ML-r²SCAN predicts that Cd1 O11 Ta4 (P6_322, no. 182) (remark: without LO-TO splitting) has a maximum zone-center phonon frequency (no LO-TO splitting) of 929 cm^-1.